Surrogate-model predictions

| Compound | System | Theory | Migration barrier [eV] |
|---|---|---|---|
| 3C-SiC | diffusion of silicon-site indium via silicon vacancies, doubly negative | surrogate r2SCAN | 4.1 |